At the ML-r2SCAN+rVV10 level, In7Bi16IrAu16 (space group P4/nmm) shows a minimum Drude plasma frequency over polarization directions of 3.86 eV. At the ML-r2SCAN level, rhombohedral Sr2CaPt9 (space group R-3m) shows a minimum Drude plasma frequency over polarization directions of 2.42 eV. According to ML-r2SCAN, hexagonal Hf3Co2CuZn3 (space group P-62m) has a minimum Drude plasma frequency over polarization directions of 2.64 eV. According to ML-r2SCAN, tetragonal NbMnIr6 (space group P4/mmm) has a minimum Drude plasma frequency over polarization directions of 4.93 eV.